Learned estimates of DFT results for known or invented materials (not first-principles results).

- SrGe(AsO4)2 in P-3m1: ML-r2SCAN bulk modulus 90 GPa
- monoclinic RbKMoS₄ in P2₁/m, (001) surface, from the bulk band edges: ML-r2SCAN ionization potential 4.97 eV
- monoclinic Ac₂₄ZnSi₁₀Ge₅Bi₂ in P2/m: ML-r2SCAN energy of formation -0.72 eV per atom
- TaO₂ (100) [P4₂/mnm]/InGaSb₂ (100) [P4̄m2] [zincblende (110)]: ML-r2SCAN+rVV10 (remark: this method failed a lab check) work of separation 0.63 J/m²